{"compound": "(Al2O3)0.218(TiO2)0.395(B2O3)0.143(SrO)0.245 glass", "method": "ML-r²SCAN+rVV10", "remark": "a learned potential made the glass", "formation energy [eV/atom]": -3.15}
{"compound": "Ga22Ge25Si12Se41 glass", "method": "ML-r²SCAN+rVV10", "remark": "a learned potential made the glass", "formation energy [eV/atom]": -0.27}
{"compound": "(SiO2)0.913(Al2O3)0.065(B2O3)0.022 glass", "method": "ML-r²SCAN+rVV10", "remark": "a learned potential made the glass", "formation energy [eV/atom]": -2.96}
{"compound": "La0.52Al0.48O0.6N0.6 glass", "method": "ML-r²SCAN+rVV10", "remark": "a learned potential made the glass", "formation energy [eV/atom]": -2.42}
{"compound": "(SiO2)0.675(Al2O3)0.212(B2O3)0.113 glass", "method": "ML-r²SCAN+rVV10", "remark": "a learned potential made the glass", "formation energy [eV/atom]": -2.94}
{"compound": "amorphous Si68Na32 oxynitride with 49% N", "method": "ML-r²SCAN+rVV10", "remark": "a learned potential made the glass", "formation energy [eV/atom]": -1.91}
{"compound": "amorphous titanium zinc silicon oxynitride (Zn/(Ti+Zn+Si) = 0.17, Si/(Ti+Zn+Si) = 0.08, N/(N+O) = 0.5)", "method": "ML-r²SCAN+rVV10", "remark": "a learned potential made the glass", "formation energy [eV/atom]": -2.16}
{"compound": "(WO3)0.857(La2O3)0.08(Sc2O3)0.063 glass", "method": "ML-r²SCAN+rVV10", "remark": "a learned potential made the glass", "formation energy [eV/atom]": -2.57}
{"compound": "non-crystalline Co85Hf7Fe4Zr4", "method": "ML-DFT-r2SCAN", "remark": "a learned potential made the glass", "formation energy [eV/atom]": 0.01}
{"compound": "(Ta2O5)0.639(La2O3)0.213(HfO2)0.148 glass", "method": "ML-r²SCAN+rVV10", "remark": "a learned potential made the glass", "formation energy [eV/atom]": -3.28}
{"compound": "(Al2O3)0.321(Y2O3)0.321(La2O3)0.193(GeO2)0.165 glass", "method": "ML-r²SCAN+rVV10", "remark": "a learned potential made the glass", "formation energy [eV/atom]": -3.44}
{"compound": "(SiO2)0.667(B2O3)0.22(Al2O3)0.038(MgO)0.075 glass", "method": "ML-r²SCAN+rVV10", "remark": "a learned potential made the glass", "formation energy [eV/atom]": -2.83}
{"compound": "amorphous Si84Mg16 oxynitride with 20% N", "method": "ML-r²SCAN+rVV10", "remark": "a learned potential made the glass", "formation energy [eV/atom]": -2.52}
{"compound": "amorphous H21C64Si15 at 1.849 g/cm³", "method": "ML-r²SCAN+rVV10", "remark": "a learned potential made the glass", "formation energy [eV/atom]": 0.35}
{"compound": "(In2O3)0.274(ZnO)0.484(SnO2)0.242 glass", "method": "ML-r²SCAN+rVV10", "remark": "a learned potential made the glass", "formation energy [eV/atom]": -1.70}
{"compound": "(HfO2)0.698(TiO2)0.198(Nb2O5)0.042(BaO)0.062 glass", "method": "ML-r²SCAN+rVV10", "remark": "a learned potential made the glass", "formation energy [eV/atom]": -3.58}
{"compound": "amorphous Ir78Al13Si9 oxide", "method": "ML-r²SCAN+rVV10", "remark": "a learned potential made the glass", "formation energy [eV/atom]": -1.66}
{"compound": "Al34As5Te29S32 glass", "method": "ML-r²SCAN+rVV10", "remark": "a learned potential made the glass", "formation energy [eV/atom]": -0.69}
{"compound": "(BaO)0.837(In2O3)0.163 glass", "method": "ML-r²SCAN+rVV10", "remark": "a learned potential made the glass", "formation energy [eV/atom]": -2.53}
{"compound": "amorphous Sb60In8Te32", "method": "ML-r²SCAN+rVV10", "remark": "a learned potential made the glass", "formation energy [eV/atom]": 0.01}
{"compound": "amorphous B63Ti37 oxynitride with 28% N", "method": "ML-r²SCAN+rVV10", "remark": "a learned potential made the glass", "formation energy [eV/atom]": -2.26}
{"compound": "non-crystalline Zn35Co30B35", "method": "ML-DFT-r2SCAN", "remark": "a learned potential made the glass", "formation energy [eV/atom]": 0.07}
{"compound": "(HfO2)0.593(TiO2)0.349(Lu2O3)0.058 glass", "method": "ML-r²SCAN+rVV10", "remark": "a learned potential made the glass", "formation energy [eV/atom]": -3.61}
{"compound": "Bi49Se29S22 glass", "method": "ML-r²SCAN+rVV10", "remark": "a learned potential made the glass", "formation energy [eV/atom]": -0.25}